A fitted model's guesses for known or invented materials (not simulated directly)

ML-r²SCAN+rVV10 predicts that the Mo(100)–BiOCl monolayer interface has an energy per unit area to separate the interface into unrelaxed slabs of 1.05 J m⁻².
ML-r²SCAN+rVV10 predicts that monolayer WSi2N4 on Re(0001) has an energy per unit area to separate the interface into unrelaxed slabs of 0.48 J m⁻².
ML-r²SCAN+rVV10 gives the Ir(100)–GaS monolayer interface an energy per unit area to separate the interface into unrelaxed slabs of 1.44 J m⁻².
ML-r²SCAN+rVV10 gives the Cu(111)–HfS₂ monolayer interface an energy per unit area to separate the interface into unrelaxed slabs of 0.96 J m⁻².
ML-r²SCAN+rVV10 predicts that the 1T-TaS₂–α-In₂Se₃ monolayer (octahedral In down) interface has an energy per unit area to separate the interface into unrelaxed slabs of 0.26 J m⁻².
ML-r²SCAN+rVV10 gives the Cu(111)–PtS₂ monolayer interface an energy per unit area to separate the interface into unrelaxed slabs of 1.34 J m⁻².
ML-r²SCAN+rVV10 predicts that the TaS₂–WSi₂N₄ monolayer interface has an energy per unit area to separate the interface into unrelaxed slabs of 0.33 J m⁻².
ML-r²SCAN+rVV10 gives the Sn(101)–MoSSe monolayer (Se side down) interface an energy per unit area to separate the interface into unrelaxed slabs of 0.39 J m⁻².
ML-r²SCAN+rVV10 gives monolayer arsenene on Fe(100) an energy per unit area to separate the interface into unrelaxed slabs of 2.80 J m⁻².
ML-r²SCAN+rVV10 predicts that the Au(100)–HfSe₂ monolayer interface has an energy per unit area to separate the interface into unrelaxed slabs of 0.66 J m⁻².
ML-r²SCAN+rVV10 predicts that monolayer ZrS3 on Mg(0001) has an energy per unit area to separate the interface into unrelaxed slabs of 2.63 J m⁻².
ML-r²SCAN+rVV10 predicts that the Ag(110)–WSi₂N₄ monolayer interface has an energy per unit area to separate the interface into unrelaxed slabs of 0.43 J m⁻².
ML-r²SCAN+rVV10 predicts that the TaSe₂–TiS₃ monolayer interface has an energy per unit area to separate the interface into unrelaxed slabs of 0.29 J m⁻².
ML-r²SCAN+rVV10 predicts that the Cd(0001)–arsenene monolayer interface has an energy per unit area to separate the interface into unrelaxed slabs of 0.44 J m⁻².
ML-r²SCAN+rVV10 predicts that the Sb(0001)–SnS monolayer interface has an energy per unit area to separate the interface into unrelaxed slabs of 0.35 J m⁻².
ML-r²SCAN+rVV10 gives the Cr(110)–GeS monolayer interface an energy per unit area to separate the interface into unrelaxed slabs of 4.61 J m⁻².